# Machine-learning estimates for real and hypothetical materials

Rh(111) on LaAlO3(10−14) (rhombohedral perovskite structure) by ML-r2SCAN+rVV10 with HSE06 band edges -> electron barrier height 2.04 eV
monoclinic FePS (P2₁/c), (010) face, from the bulk band edges by ML-r²SCAN -> ionization energy 5.48 eV
triclinic HgFeBP₂O₉ (P1̄) by ML-r2SCAN+U -> bulk modulus B 76 GPa
rhombohedral TiBeO₃ (R3̄), at 300 K by ML-r2SCAN+U -> phonon thermal conductivity of the isotopically pure crystal 13.7 W/(m·K)